Machine-learning estimates, not calculations

## P3₂21 SiO₂(101̄0) on top of Pna2₁ CdP₂(010)
ML-r2SCAN+rVV10 results
work of separation W_sep: 1.51 J/m²

## I4/mmm Ba₂SnO₄(001) on top of I4₁/amd Mg₂NF(001)
ML-r2SCAN+rVV10 results
work of separation W_sep: 1.53 J/m²